Predictions of a model fitted to DFT for materials that may not exist (not simulated directly).

ML-r²SCAN+rVV10 shifted to the HSE06 gap gives P14H18O4 [P-3] an optical anisotropy Δn in the long-wavelength limit of 0.107. ML-r²SCAN+U shifted to the HSE06 gap gives LaMo2O6 (lanthanum molybdenum oxide) [C2/m] an optical anisotropy Δn in the long-wavelength limit of 0.42. ML-r²SCAN+rVV10 shifted to the HSE06 gap gives C14H16N10O8S2 [P-1] an optical anisotropy Δn in the long-wavelength limit of 0.45. ML-r²SCAN+U shifted to the HSE06 gap gives Rb2CuCl3F [Amm2] an optical anisotropy Δn in the long-wavelength limit of 0.086. ML-r²SCAN shifted to the HSE06 gap gives Mn2ZrTeO6 [R-3] an optical anisotropy Δn in the long-wavelength limit of 0.030. ML-r²SCAN shifted to the HSE06 gap + spin-orbit coupling predicts that Cs3La2BiS6 [C2/m] has an optical anisotropy Δn in the long-wavelength limit of 0.125. ML-r²SCAN shifted to the HSE06 gap predicts that AgBiMo2S2O6 [P-1] has an optical anisotropy Δn in the long-wavelength limit of 0.194. ML-r²SCAN+rVV10 shifted to the HSE06 gap predicts that Na3Sr3AlP4 (sodium strontium aluminum phosphide) [P63mc] has an optical anisotropy Δn in the long-wavelength limit of 0.0248.